Estimates for ideal, clean interfaces

surrogate r2SCAN+rVV10 gives cubic CoSi(111) grown on cubic TiIr$_3$(111) an interfacial work of separation of 4.43 J/m².